Surrogate-model predictions for possibly hypothetical materials (not simulated directly).

| crystal | symmetry | case | method | remark | result |
|---|---|---|---|---|---|
| CoCu3Ni7Ge6Mo | R3m | - | ML-r²SCAN | - | formation energy -0.13 eV/atom |
| Hf3Zn10Cu2Hg3Rh14 | P422 | - | ML-r²SCAN | - | shear modulus 64 GPa |
| Sc$_4$BiP$_2$ | P$\bar{6}$ | - | ML-r2SCAN+rVV10 | - | bulk modulus 89 GPa |
| orthorhombic PdGe(111)/rhombohedral Bi$_2$GeTe$_4$(0001) interface | - | - | ML-r2SCAN+rVV10 with HSE06 band edges | this method failed a lab check | electron barrier -0.42 eV |
| Cmc21 Bi2GeO5(100) on P3121 GeO2(10-10) | - | - | ML-r2SCAN+rVV10 | this method failed a lab check | work of separation 2.63 J/m² |
| ErS/diamond(111) interface | - | - | ML-r²SCAN | - | interface energy 3.07 J/m² |
| single-layer antimonene/Hf(0001) | - | - | ML-r2SCAN+rVV10 with HSE06 band edges | this method failed a lab check | electron barrier 0.81 eV |
| amorphous ScGaHfOx (Sc:Ga:Hf = 55:31:14) | - | - | ML-r2SCAN with HSE06's shift | a learned potential made the glass; this method failed a lab check | predicted Tauc gap 5.21 eV |
| monolayer MoSi2N4 on As(01-12) | - | - | ML-r2SCAN+rVV10 | - | unrelaxed work of separation 0.32 J/m² |
| Sc$_5$Al$_3$ | P6$_3$/mcm | - | ML-r²SCAN | - | phonon-limited resistivity at 300 K 167 μΩ cm |
| K$_3$Sb$_2$Br$_9$ | P$\bar{3}$m1 | - | ML-r2SCAN+rVV10 | - | bulk modulus 15.6 GPa |
| orthorhombic SnS(100) on top of cubic CrN(100) | - | - | ML-r2SCAN+rVV10 with HSE06 band edges | - | valence offset (film less substrate) -0.13 eV |
| (SnO$_2$)$_{0.594}$(Al$_2$O$_3$)$_{0.29}$(ZnO)$_{0.116}$ glass | - | - | ML-r2SCAN+rVV10 | a learned potential made the glass | density 5.26 g/cm³ |
| In$_2$GaVO$_6$ | R3 | - | ML-r2SCAN+U | without LO-TO splitting | highest zone-center phonon frequency 647 cm-1 |
| crystalline ReZr gate electrode on Al$_2$O$_3$, with 4.5 O/nm² at the interface | - | - | ML-r²SCAN | a learned potential made the glass; this method failed a lab check | effective work function 3.62 eV |
| Fe$_2$ZrGa(001) surface | Pmma | - | ML-r²SCAN | - | surface energy 1.41 J/m2 |
| Pnma LaLuO3(001) on P63mc ZnO(0001)B, fit 2 | - | - | ML-r2SCAN+rVV10 with HSE06 band edges | - | valence offset (film less substrate) 0.01 eV |
| Mg$_{13}$Ti$_3$HgO$_{20}$ | C2/c | - | ML-r²SCAN | without LO-TO splitting | highest zone-center phonon frequency 703 cm-1 |
| AgPtSi$_2$ | Pmn2$_1$ | - | ML-r²SCAN | - | bulk modulus 138 GPa |
| orthorhombic ScAlN$_2$(010) [wurtzite (10-10)] on top of hexagonal MoSe$_2$(0001), lattice match 2 | - | - | ML-r2SCAN+rVV10 with HSE06 band edges | - | valence offset (film less substrate) 0.10 eV |
| Y3Si2 | Immm | Y migration by the vacancy mechanism, path: the easiest | ML-r2SCAN on a learned potential's paths | - | migration barrier 0.97 eV |
| Ag$_2$ZnIn | P4mm | - | ML-r²SCAN | - | shear modulus 19.7 GPa |
| Ca$_3$Ti$_4$Mo$_3$O$_{20}$(010) surface | P2/c | - | ML-r²SCAN | - | ionization energy 7.25 eV |
| CsCr$_3$Se$_3$ | P6$_3$/m | - | ML-r²SCAN | - | mean electron effective mass 1.06 m_e |
| Be$_2$GeVSe$_6$ | C2/m | - | ML-r2SCAN+rVV10 | - | formation energy -0.61 eV/atom |
| Rb$_3$Na$_3$Sr$_4$Ta$_2$S$_{12}$ | R$\bar{3}$ | interstitial sulfur (S$_{i}$) diffusion, path: the easiest | ML-r2SCAN+rVV10 on a learned potential's paths | - | migration barrier 0.80 eV |
| magnesium monosulfide (MgS) | P$\bar{6}$m2 | Vac$_{Mg}$ defect, under the most favorable growth conditions for the defect | ML-r2SCAN+rVV10 with HSE06 band edges | further charges may be stable | formation energy with Fermi level in mid gap 1.00 eV |
| amorphous Si14Ge8O78 | - | - | ML-r2SCAN+D3 | a learned potential made the glass | predicted gap without tail states 4.40 eV |
| Tm$_{0.9}$Er$_{0.1}$O$_{1.5}$/GaN interface | - | - | ML-r2SCAN with hybrid band edges | a learned potential made the glass; this method failed a lab check; 4f levels left out | electron barrier 1.34 eV |
| Sr$_3$Al$_2$As$_4$ | Pnnm | neutral Vac$_{As}$ defect, arsenic chemical potential at its upper limit | ML-r2SCAN+rVV10 | - | formation energy 3.39 eV |
| AsOF | R3m | - | ML-r²SCAN | - | predicted band gap 4.78 eV |
| Cu$_3$PdSi$_4$O$_{12}$ | Pmma | - | ML-r2SCAN+U | - | hole mass 8.4 m_e |